Machine-learning estimates, not calculations

Formula; Theory; Remark; Work of separation [J/m²]
Na2S(111) deposited on RbO(001); ML-r2SCAN+rVV10; -; 0.22
TiSi(110) deposited on TiRe(110); ML-r2SCAN+rVV10; -; 4.27
Ce(001) on MgCO3(10−14) (calcite structure); ML-r2SCAN+rVV10; this method failed a lab check: a work of adhesion's change between two substrates; 0.64
LaSe(100) deposited on Ca4P2O(001); ML-r2SCAN+rVV10; this method failed a lab check: work of separation; 1.46